Surrogate-model predictions

P63/mmc Zr(10-11) on P21/c MoO2(10-1) | ML-predicted r²SCAN+rVV10 | work of interfacial separation: 4.25 J m⁻²